ScAgAuGa(210) surface (space group No. 216) | ML-r²SCAN | surface energy: 1.21 J m⁻²
V2Ga3 (space group No. 83) | ML-r²SCAN | bulk elastic modulus: 116 GPa
bilayer SnI2 | ML-r2SCAN+rVV10 (remark: this method failed a lab check) | energy per unit area required to separate the layers: 0.186 J m⁻²
a-Si-O-H (11 at.% O and 5 at.% H, balance Si, 2.818 g/cm3) | ML-r2SCAN+rVV10 (remark: a learned potential made the glass) | formation energy per atom (E_form): -0.10 eV per atom
amorphous Al74Zn19Ca7 oxide | ML-r2SCAN+rVV10 (remark: a learned potential made the glass) | ρ: 3.46 g/cm³
interface between CuPd(110) and CaF2(110) (fluorite structure) | ML-r2SCAN+rVV10 with HSE06 band edges | n-type Schottky barrier: 4.78 eV
LaPd2Bi2 (space group P4/nmm), (001) surface | ML-RPBE | OH adsorption energy (RPBE): -0.82 eV
Y2Fe2GeSi (space group No. 51) | ML-r²SCAN | estimated band-gap energy: 0.00 eV
Hf3Sc on amorphous ZrO2 | ML-r²SCAN (remark: a learned potential made the glass) | W_sep (unrelaxed): 4.57 J m⁻²
a-Si26.6Y12.5O39N21.9 | ML-HSE06 (remark: a learned potential made the glass) | estimated band gap E_g including band-tail states: 4.49 eV
crystalline Al3Mo on amorphous Al2O3 | ML-r²SCAN (remark: a learned potential made the glass) | W_sep (unrelaxed): 1.55 J m⁻²
SnS monolayer on a VN(100) electrode | ML-r2SCAN+rVV10 | W_ad (unrelaxed): 0.66 J m⁻²